Machine-learning estimates, not calculations

estimated r2SCAN+rVV10 gives Cu(100) on Li(110) a work of separation of 2.04 J/m2.